Surrogate-model predictions

Formula; Space group; Case; Method; Result
monoclinic HfO2; No. 14; K interstitial defect next to Sc at the Hf position; estimated hybrid DFT (HSE06); binding energy (positive if they attract) (Fermi level at mid-gap) 0.55 eV
4H-CSi; No. 186; vanadium at the Si position next to Ga at the Si position; ML-estimated hybrid DFT (HSE06); binding energy (positive if they attract) (between neutral defects) 1.47 eV